These notes report only estimates from a machine-learned model of what the named methods would give, not calculations or measurements. Some random noise has been added.

ML-estimated HSE06 puts the neutral-state binding energy for the 1NN complex of one P atom in place of a host N atom with a vacancy on the B sublattice in BN (F-43m) at 6.5 eV.
For the defect binding energy (pair and separate parts all uncharged, positive means bound) of the Ni adatom adjacent to Bi at a site normally held by W in monolayer WSe2, ML-estimated HSE06 yields 2.4 eV.
With ML-estimated HSE06, the pairing energy (isolated neutral defects minus neutral pair, positive if bound) for ZnTe (F-43m) containing one Si atom in place of a host Zn atom and a single Zn vacancy as nearest neighbours is about 2.44 eV.
At the ML-estimated r2SCAN level, the relaxed separation energy per unit area for a film of NiAl(110) on Sc-ended ScB2(11-21) (aluminium diboride structure) with 7.2 atoms of Ti per square nanometre at the interface (remark: not checked against measurements) is 3.14 J/m2.
Our ML-estimated r2SCAN+rVV10 estimate of the separation energy per unit area (after relaxation, impurity kept on the side that minimizes the energy) for Nb(110) on anti-CdI2-type Ta2C(0001) with B at a dose of 8.4e14 cm^-2 between them (remark: this method has passed no lab check, and failed one on pairs that react) is 6.4 J/m2.
In the ML-estimated r2SCAN description of an interface between ZrAg and Ge(001) containing an extra Ni atom between lattice sites (remark: an idealized interface), the minimum segregation energy (interface minus semiconductor interior, at the most favourable site) is -2.3 eV.
Evaluating the defect-pair binding energy (all species neutral, positive for attraction) for a pair of adjacent defects in SiGe, ordered as zinc blende (the real alloy is random) comprising Au substituting for Si and an interstitial Cr atom with ML-estimated HSE06 gives 1.7 eV.
If ML-estimated r2SCAN+rVV10 is used for the K(110)/rock salt-type TiC(110) boundary decorated with H impurities at 5.9e14 cm⁻² (remark: this method has passed no lab check, and failed one on pairs that react), the resulting film-substrate work of separation (including relaxation, with the impurity remaining on the surface where it is more stable) is 1.1 J/m².
The pair binding energy for interstitial Zn adjacent to one Sc atom in an interstitial position in BAs (F-43m) (remark: all defects neutral), according to ML-estimated HSE06, is 1.0 eV.
Using ML-estimated r2SCAN, we find that the relaxed work of adhesion for the Nb(110)-on-HfSi(210) (FeB structure) interface carrying F at a coverage of 1/4 ML (remark: not checked against measurements) is 2.07 J/m².
At the ML-estimated r2SCAN level, the interfacial work of separation for an interface holding an amount of O equivalent to 0.44 ML between Mo(110) and HfO2(001) (tetragonal zirconia structure) (remark: not checked against measurements) is about 1.9 J/m2.
The association energy (energy released on pairing, with all species neutral) obtained with ML-estimated HSE06 for the nearest-neighbour configuration of the Cu_Si substitutional defect and B substituting for Si in SiGe, ordered as zinc blende (the real alloy is random) is 0.6 eV.
For the dopant segregation energy (best interface site relative to the semiconductor interior, negative if the interface is preferred) of one B atom in an interstitial position at the interface of LaIr2 on Si(110) (remark: an idealized interface), ML-estimated r2SCAN yields -3.6 eV.
Based on ML-estimated HSE06, the neutral complex binding energy for Na on the Ge sublattice in the first coordination shell of Be substituting for Si in SiGe (F-43m) is estimated at 1.62 eV.
ML-estimated HSE06 | C at a site normally held by O and Bi occupying one Ce site in adjacent positions in the fluorite CeO2 lattice | neutral-pair binding energy | about 1.7 eV
Entry for interstitial Sc with interstitial Ag as its nearest neighbour in zinc-blende CdTe: ML-estimated HSE06 pair binding energy (energy of the isolated neutral defects minus that of the neutral pair) = 0.9 eV.
With exchange and correlation described by ML-estimated HSE06, the pair dissociation energy (energy needed to split the neutral pair into isolated neutral defects) for one Pt atom in place of a host Ga atom and Sb at a site normally held by P on neighbouring sites in GaP (F-43m) is 0.38 eV.
